Machine-learning estimates, not calculations

We ran ML-r2SCAN+rVV10 on hexagonal NbB2(11-20)/B20 PdGa(100) and found that its work of separation is 2.7 J/m².

When Pm-3m AuZn(111) on Fd-3m YIr2(111) is calculated with ML-r2SCAN+rVV10, the work of separation is 3.4 J/m².

We ran ML-r2SCAN+rVV10 on trigonal TiSe2(0001)/cubic Rb2S(111) (remark: this method failed a lab check: work of separation) and found that its work of separation is 0.3 J/m².

When P42/mnm IrO2(110) on P6/mmm HfB2(0001) is calculated with ML-r2SCAN+rVV10, the work of separation is 5.7 J/m².